Q: What does ML-r²SCAN+rVV10 give for Ba2Cd2BiSbS [I4mm]?
A: The elastic constant (C44) is 20.6 GPa.

Task: estimate the ML-r²SCAN result for GaSnIO6 [P-31c].
Answer: elastic constant (C44) 92.0 GPa